Neural-network predictions (not first-principles results):

a-Ge22.7Te10.7O66.7 by ML-r2SCAN+rVV10 (remark: a learned potential made the glass) -> density 4.53 g/cm³
amorphous Sb7Te89S4 by ML-r2SCAN+rVV10 (remark: a learned potential made the glass) -> density 5.71 g/cm³
amorphous Cs66Nb34 oxide by ML-r2SCAN+rVV10 (remark: a learned potential made the glass) -> density 4.62 g/cm³
MoAl amorphous alloy (atomic ratio Mo:Al = 77:23) by ML-DFT-r2SCAN (remark: a learned potential made the glass) -> density 8.45 g/cm³